Estimates for ideal, clean interfaces

## TaO2(110) on a GdNbO4(010) substrate
estimated r2SCAN+rVV10 results
remark: this method failed a lab check: work of separation
work of separation per unit area: 1.56 J m⁻²

## SiO2(101) [I-42d] on a Ca2Ge(100) substrate
estimated r2SCAN+rVV10 results
work of separation per unit area: 2.3 J m⁻²

## ErMg(111) on a B6As(01-12) substrate
estimated r2SCAN+rVV10 results
remark: this method failed a lab check: work of separation
work of separation per unit area: 3.19 J m⁻²

## Fe2B(101) on a BaSnO3(100) substrate
estimated r2SCAN+rVV10 results
remark: this method failed a lab check: work of separation
work of separation per unit area: 1.8 J m⁻²

## TiH2(101) on an YGa2(11-20) substrate
estimated r2SCAN+rVV10 results
work of separation per unit area: 1.91 J m⁻²

## I4/mmm Sr4As2O(101) on Fm-3m Na2Se(111)
estimated r2SCAN+rVV10 results
work of separation per unit area: 0.63 J m⁻²

## P21/m NbSe3(001) on P63/mmc CrSb(0001)
estimated r2SCAN+rVV10 results
work of separation per unit area: 1.67 J m⁻²

## AlB2-type YSi2(10-11) on a NbSi2(10-11) substrate
estimated r2SCAN+rVV10 results
work of separation per unit area: 2.23 J m⁻²

## bcc W(111) on an Ir3Si4(100) substrate
estimated r2SCAN+rVV10 results
work of separation per unit area: 4.57 J m⁻²

## Pnnm FeAs2(010) on F-43m LiZnP(110)
estimated r2SCAN+rVV10 results
work of separation per unit area: 0.67 J m⁻²

## NbB(010) on a TeO3(01-12) substrate
estimated r2SCAN+rVV10 results
remark: this method failed a lab check: work of separation
work of separation per unit area: 7.12 J m⁻²

## ScS(100) on a Cu(111) substrate
estimated r2SCAN+rVV10 results
work of separation per unit area: 1.62 J m⁻²

## CuPd(110)/SrF2(111) (fluorite structure) interface
estimated r2SCAN+rVV10 results
remark: this method failed a lab check: a work of adhesion's change between two substrates
interface separation energy: 0.58 J m⁻²

## Ag3PS4(100) on a SnO2(100) substrate
estimated r2SCAN+rVV10 results
work of separation per unit area: 0.43 J m⁻²

## hexagonal Co(10-10) on a Pt(100) substrate
estimated r2SCAN+rVV10 results
work of separation per unit area: 4.31 J m⁻²

## Fe(110) on a Ti6Ge5(010) substrate
estimated r2SCAN+rVV10 results
work of separation per unit area: 3.88 J m⁻²

## NbIr3(100) on an YPt2(100) substrate
estimated r2SCAN+rVV10 results
work of separation per unit area: 4.58 J m⁻²

## Ni(001) on Si2N2O(110) (sinoite structure)
estimated r2SCAN+rVV10 results
remark: this method failed its lab check
interface separation energy: 2.32 J m⁻²

## ScGe2(021) on a PrH2(110) substrate
estimated r2SCAN+rVV10 results
work of separation per unit area: 1.6 J m⁻²

## Ag(100) on a LiPd(0001) substrate
estimated r2SCAN+rVV10 results
work of separation per unit area: 2.38 J m⁻²

## CuPd(110) on TiO2-ended BaTiO3(001) (cubic perovskite structure)
estimated r2SCAN+rVV10 results
remark: this method failed a lab check: a work of adhesion's change between two substrates
interface separation energy: 1.42 J m⁻²

## CoAl(110)/La-terminated La2SiO5(010) (X1 oxyorthosilicate structure) interface
estimated r2SCAN+rVV10 results
remark: this method failed a lab check: a work of adhesion's change between two substrates
interface separation energy: 1.16 J m⁻²

## Co2FeAl(100) on a Ni3Sn4(100) substrate
estimated r2SCAN+rVV10 results
work of separation per unit area: 3.59 J m⁻²

## Ag2BaGeS4(110) on an As2Te3(100) substrate
estimated r2SCAN+rVV10 results
work of separation per unit area: 0.45 J m⁻²

## NbRu(101) on a Rb3AuO(110) substrate
estimated r2SCAN+rVV10 results
remark: this method failed a lab check: work of separation
work of separation per unit area: 1.75 J m⁻²

## Pnma NiGe(001) on P-6m2 LiPd(10-10)
estimated r2SCAN+rVV10 results
work of separation per unit area: 2.85 J m⁻²

## La2Hf2O7(110) on a PbSe(110) substrate
estimated r2SCAN+rVV10 results
work of separation per unit area: 0.49 J m⁻²

## I4/m Nb5Se4(100) on Pbca HfO2(010)
estimated r2SCAN+rVV10 results
remark: this method failed a lab check: work of separation
work of separation per unit area: 0.37 J m⁻²

## SiO2(100) [I-42d] on a Sr3GeO(100) substrate
estimated r2SCAN+rVV10 results
work of separation per unit area: 2.65 J m⁻²

## LaPt2(110) on a V6Si5(011) substrate
estimated r2SCAN+rVV10 results
work of separation per unit area: 2.99 J m⁻²

## Pt2Ge3(100) on a CuTe(001) substrate
estimated r2SCAN+rVV10 results
work of separation per unit area: 1 J m⁻²

## Im-3m Nb(100) on I-42d CaGeN2(001)
estimated r2SCAN+rVV10 results
remark: this method failed a lab check: work of separation
work of separation per unit area: 3.31 J m⁻²